ML estimates for known or invented materials (not first-principles results):

We ran ML-r2SCAN+rVV10 on KCuTiSeS2 (P2_1) and found that its estimated bandgap is 0.79 eV. We ran ML-r2SCAN on CuAu3ZnGa (P2_1/m) and found that its estimated bandgap is 0.00 eV. When Cu2NiMnS4 (Fddd) is calculated with ML-r2SCAN+rVV10, the estimated bandgap is 0.00 eV. We ran ML-r2SCAN on Ta2Nb4Si3 (P1) and found that its estimated bandgap is 0.00 eV. When Mg3Cr4(SbO4)6 (P-1) is calculated with ML-r2SCAN+U, the estimated bandgap is 2.13 eV. We ran ML-r2SCAN+U on MgNpCo2PbF12 (P-1) and found that its estimated bandgap is 2.20 eV. When Bi4TeS2 (R-3m) is calculated with ML-r2SCAN+D4, the estimated bandgap is 0.00 eV. When SF (P1) is calculated with ML-r2SCAN+rVV10, the estimated bandgap is 2.62 eV. We ran ML-r2SCAN+rVV10 on BiScIrO6 (P4_2nm) and found that its estimated bandgap is 0.06 eV. When Y2MoO7 (Immm) is calculated with ML-r2SCAN+rVV10, the estimated bandgap is 1.15 eV. When YTiIr2As2 (Cmm2) is calculated with ML-r2SCAN, the estimated bandgap is 0.00 eV. We ran ML-r2SCAN+rVV10 on Y2NiSi (Cmcm) and found that its estimated bandgap is 0.00 eV.